Estimated by a model fitted to DFT

- diamond, Br_C-F_C complex: surrogate HSE06 association energy for Br_C(+1) + F_C(0) → Br_C–F_C(+1) 6.21 eV
- GaP in F-43m, migration of interstitial Mo, zinc-blende, charge +3: ML-r2SCAN migration enthalpy 1.72 eV
- alpha-Al2O3 in R-3c, Li on Al's site next to N on O's site: ML-predicted HSE06 binding energy (positive if they attract) (Li_Al(-2) + N_O(0) → Li_Al–N_O(-2)) 0.11 eV
- bulk 2H-WSe2, complex of a single Ti atom replacing W and one Sn atom in place of a host W atom at nearest-neighbour separation: estimated HSE06 binding energy for all-neutral constituents 0.07 eV
- monoclinic HfO2, Li_Hf-P_O complex: ML-predicted HSE06 energy lowering upon pairing, Li_Hf(-1) + P_O(+7) → Li_Hf–P_O(+6) 5.36 eV
- β-Ga2O3 in C2/m, nearest-neighbor pair of a Cu_Ga substitution and substitutional Be on the Ga sublattice: ML-estimated HSE06 (remark: shallow levels aren't counted) E(0/-1) − E_VBM 1.47 eV
- α-quartz SiO2, nearest-neighbour pair of a single Be interstitial and one N atom in place of a host O atom: ML-predicted HSE06 (remark: shallow levels aren't counted) +1/-1 charge-state transition energy above the VBM 6.66 eV
- bulk 2H-WS2, iron atom at an interstitial site beside an oxygen atom occupying a sulfur site: surrogate HSE06 (remark: shallow levels aren't counted) ε(+2/+1) − E_V 0.28 eV
- InGaZnO4 in P2/m, As substituting for Zn in the first coordination shell of substitutional As on the O site, an ordered alloy: surrogate HSE06 (remark: shallow levels aren't counted) +6/+4 charge-state transition energy above the VBM 0.51 eV
- 3C-SiC, Sr substituting C and migrating via a C vacancy in charge state +2: ML-estimated r2SCAN activation energy for migration 5.22 eV
- tetragonal SrTiO3, V_Ti defect directly beside a single Zn atom replacing Ti: ML-HSE06 binding energy of the 0 complex 0.69 eV
- HfSiO4 in I41/amd, Mg in place of one Si atom paired with Ta replacing a Hf atom: ML-HSE06 stabilization energy of the pair in Mg_Si(-2) + Ta_Hf(-1) → Mg_Si–Ta_Hf(-3) -0.39 eV
- AlAs in F-43m, migration of interstitial Nb, zinc-blende, charge +5: ML-predicted HSE06 rate-limiting migration barrier 2.43 eV
- TiO2, Al on interstitial sites in charge state +1, anatase: surrogate r2SCAN migration barrier 1.4 eV
- Hf0.5Zr0.5O2 in hafnia's polar orthorhombic form, with Hf and Zr in alternate (001) planes, La at a site normally held by Zr immediately neighbouring substitutional Sc on the Zr site: ML-estimated HSE06 fixed-charge binding energy (q = +1) 1.1 eV
- ZnTe in F-43m, interstitial C paired with the La-on-Zn substitution at nearest-neighbour distance: ML-predicted HSE06 pair binding energy for a Fermi level at the conduction band's bottom 1.1 eV
- zinc-blende GaSb, N on Sb's site next to Te on Sb's site: ML-estimated HSE06 binding energy of the pair in charge state +1 0.08 eV
- rock-salt MgO, Bi on interstitial sites in the -1 charge state: surrogate r2SCAN migration barrier 0.94 eV
- monoclinic ZrO2, nearest-neighbour configuration of an extra Fe atom between lattice sites and one Ni atom in an interstitial position: estimated HSE06 binding energy (positive if they attract) (Fermi level at the host's own trapped hole's level) -1.68 eV
- β-Si₃N₄, pair made of interstitial vanadium and silicon-site zirconium: ML-estimated DFT-HSE06 (remark: shallow levels aren't counted) (+/2+) CTL above the VBM 2.08 eV
- c-In2O3, nearest-neighbour pair of substitutional In on the O site and Mo occupying one In site: estimated HSE06 binding energy of the neutral pair 2.53 eV
- zinc-blende GaAs, Cd_Ga substitution paired with a gallium atom occupying an arsenic site: ML-predicted HSE06 charge-conserving binding energy for Cd_Ga(-1) + Ga_As(0) → Cd_Ga–Ga_As(-1) 0.56 eV
- wurtzite GaN, carbon at a nitrogen site paired with titanium at a gallium site: estimated HSE06 binding energy (attraction positive) for C_N(-1) + Ti_Ga(+1) → C_N–Ti_Ga(0) 0.75 eV
- silicon, Co_i-K_i pair: estimated HSE06 binding energy (positive if they attract) (Fermi level at mid-gap) -0.21 eV
- hexagonal La2O3, Hf substituting for La beside a Fe_La substitution: surrogate HSE06 charge-neutral pair binding energy 2.53 eV
- zincite (ZnO), In on the Zn sublattice with a single Zn atom replacing O as its nearest neighbour: ML-HSE06 charge-conserving binding energy for In_Zn(+1) + Zn_O(+2) → In_Zn–Zn_O(+3) -0.8 eV
- 2H-MoS2, La on Mo's site next to Li on Mo's site: estimated HSE06 (remark: shallow levels aren't counted) position of the 0/-1 level above the VBM 0.57 eV
- Mo in Im-3m, S on the Mo site paired with a Mo vacancy, bcc: surrogate r2SCAN energy barrier for diffusion (excluding formation) 1.41 eV
- diamond-cubic Ge in Fd-3m, As_Ge-Co_i pair: ML-HSE06 equilibrium binding energy at the conduction band's bottom -0.08 eV
- wurtzite AlN, N interstitial beside a H atom at an interstitial site: ML-estimated HSE06 complex binding energy for total charge -4 -0.71 eV
- sinoite (Si2N2O), complex of a selenium atom occupying a nitrogen site and an yttrium atom occupying a silicon site: ML-estimated HSE06 (remark: shallow levels aren't counted) +1/0 ionization level above the VBM 0.86 eV
- Cu2O in Pn-3m, Cu vacancy beside S in place of one O atom: ML-HSE06 (remark: shallow levels aren't counted) transition level above valence band (0/-1) 1.14 eV